Estimates, from a fitted model

# ML-estimated θ_D [kelvins]; ML-estimated fusion temperature [K]; ML-estimated Vickers hardness [GPa]
BaCd2S2O 230, 1408, 2.15
Li3Mn3Cr2As5 278, 1247, 3.69
P63/mmc CeOs2 193, 2125, 6.3
TaTi 188, 2069, 3.19
Mg2Tm 275, 1163, 2.05
Rb4GeSb6 144, 826, 1.47
YRu3Ge2 384, 1928, 8.7
Ca3Si9Ga36C 304, 725, 5.00
RuB2As12 338, 1033, 6.2
PrMn2B2C 507, 1833, 12.2
La11Ni4Pb9 173, 1306, 2.44
Fd-3m La1.2Ti0.8Al 257, 1275, 3.38
HoGa2Ag 287, 1261, 3.36
Ga0.62Cu0.195Ag0.455Ge0.385S2 276, 1125, 3.77
TiGe3 421, 1213, 4.54
NdP2As 308, 1401, 5.1
P4_2/mnm Nb20.4Ru3.42Ni2.28Ge3.9 390, 2018, 10.0
MoTe1.74Se0.26 213, 1415, 2.50
SrAsIr 222, 1753, 4.18
Nb0.85V0.15 273, 2260, 1.46
Sr8Ga5.53Si40.47 423, 1167, 6.2
CrN2 1003, 1895, 26.4
Cu2MnSnS2Se2 239, 1058, 2.35
EuCu0.85Ni0.15As 253, 1488, 3.85